Rough figures, taken from calculations and perturbed at random.

For the conduction band offset of Bi2Te3 with respect to GeI2 for a Bi2Te3/GeI2 van der Waals heterostructure, the approximate r2SCAN+rVV10 with HSE06 band edges value is about -0.8 eV.
The metastable (3−/4−) level relative to the valence band maximum for Sn on Hf's site next to interstitial O in monoclinic HfO2 (P21/c) (remark: the host may rearrange around Sn_Hf–O_i(-4)), according to approximate HSE, is 3.95 eV.
Next is Sn migration by the vacancy mechanism in La2O3 (P-3m1, hexagonal, on La's site, paired with a vacancy of La, charge -2), where approximate HSE puts the migration energy for two-dimensional diffusion in the (0 0 1) plane at about 1.18 eV.
The table lists the approximate r²SCAN vacancy formation energy for diffusion of Ni-site Ti via Ni vacancies in fcc Ni (Fm-3m) as 1.7 eV.
The approximate r2SCAN+rVV10 functional places the work of interfacial separation for the rhombohedral Ni3C(01-12)/monoclinic MgWO4(010) interface (remark: this method failed a lab check: work of separation) at about 2.05 J/m^2.
